However they are worded, all statements below give machine-learned estimates of the named method's results, not calculations or measurements. Some random noise has been added.

In the ML-estimated r²SCAN description of aluminum on the Si sublattice at the Si(111) face beneath a layer of HfGe (remark: an idealized interface), the segregation energy (dopant energy at the best interface site minus that inside the semiconductor) is -1.5 eV.
The ML-estimated HSE number for the binding energy Eb (isolated defects minus complex) for neutral pair from neutral constituents of a Sc–Au defect pair (Sc(W)–Au(i)) in 2H-tungsten diselenide is 1.5 eV.
Q: What is the ML-estimated HSE pairing energy (neutral defects, energy cost of separating the pair) for a Cd substitutional complexed with a Cr substitutional in germanium? A: 0.3 eV.
The short answer is that the ML-estimated HSE binding energy (positive if they attract) (between neutral defects) for Sb on Te's site next to interstitial Pt in ZnTe (F-43m) is about 1.8 eV.
Here the interstitial detachment energy (cost of moving the added interstitial far from the cluster, all species neutral) for a vacant site bordered by three Te in substitutional positions in germanium after capturing nitrogen at an interstitial site is given by ML-estimated HSE as about 1.3 eV.
With the ML-estimated HSE functional, the association energy for neutral defects (> 0 is attractive) for a niobium–molybdenum defect pair (Nb_Si–Mo_Si) in diamond cubic Si works out to about 3.2 eV.
In this work, the stepwise interstitial binding energy for the complex formed when scandium at an interstitial site joins the Sn4V complex in diamond cubic Si (remark: all defects neutral) at the ML-estimated HSE level is 1.03 eV.
Result for the complex formed by interstitial Ni and a C-on-Ge substitution in zinc-blende Si₀.₅Ge₀.₅ (F4̄3m, ordered alloy phase), ML-estimated HSE level, binding energy (positive if they attract) (between neutral defects): 0.1 eV.
Estimated segregation energy per dopant atom for a single zinc interstitial at the interface that Si(100) forms with ScNi2Ga (remark: an idealized interface) (ML-estimated r²SCAN): -1.8 eV.
In the ML-estimated r²SCAN description of Pd(111) bonded to IrO2(110) (rutile type) with chlorine at an areal density of 11.3 nm^-2 in between (remark: not checked against measurements), the relaxed work of separation (cost per unit area of detaching the film, with the impurity on the more favourable face) is 1.1 J m-2.
For a complex of a Li interstitial defect and a Pd interstitial defect in β-Si<sub>3</sub>N<sub>4</sub> (P6<sub>3</sub>/m, hexagonal), the binding energy (positive if they attract) (between neutral defects) expected from ML-estimated HSE is 1.6 eV.
For the association energy for neutral pair from neutral constituents (positive = bound) of C$_{\mathrm{As}}$–Sb$_{\mathrm{As}}$ in zinc-blende gallium(III) arsenide (F-43m, #216), ML-estimated HSE yields about 0.4 eV.
Result for K (bcc) on Si(111) with molybdenum at an interstitial site at the interface (remark: an idealized interface), ML-estimated r²SCAN level, solute segregation energy (energy with the dopant at its preferred interface site less that with it in the semiconductor): about -1.6 eV.
[ML-estimated r²SCAN] The segregation energy (minimum dopant energy over interface sites minus its energy within the semiconductor) for a single hafnium interstitial sitting between the a-SiO2 film and the SiGe3(001) surface (remark: an idealized interface; a learned potential made the glass) is about -5.0 eV.
Entry for B-terminated NbB2(0001) (aluminium diboride type) coated with Cu(111), with 10.7 atoms of phosphorus per square nanometre at the boundary (remark: not checked against measurements): ML-estimated r²SCAN relaxed work of separation (impurity left on the energetically preferred surface) = about 1.0 J m-2.
For P on a lattice site paired with interstitial Ti (P(Ge)–Ti(i)) in diamond-cubic Ge (Fd-3m, #227), ML-estimated HSE gives the binding energy (positive if they attract) (between neutral defects) as 0.4 eV.
